Surrogate-model predictions

1. monoclinic HfO2 (P21/c), Ta on Hf's site next to interstitial C: ML-predicted hybrid DFT (HSE06) (remark: shallow levels aren't counted) transition level above valence band (-1/-2) 4.91 eV
2. 4H-SiC, complex formed by B on the Si site and Cu on the Si site: ML-predicted hybrid DFT (HSE06) binding energy (positive if they attract) (B_Si(-1) + Cu_Si(0) → B_Si–Cu_Si(-1)) 0.35 eV
3. diamond-cubic C, vacancy-mediated Nb diffusion on the C sublattice, charge state -1: ML-DFT (r2SCAN) migration barrier 8.29 eV
4. alpha-Al₂O₃ (R3̄c, #167), complex formed by Be on the Al site and Cu on the Al site: surrogate hybrid DFT (HSE06) binding energy (positive if they attract) (Be_Al(+1) + Cu_Al(+1) → Be_Al–Cu_Al(+2)) 0.31 eV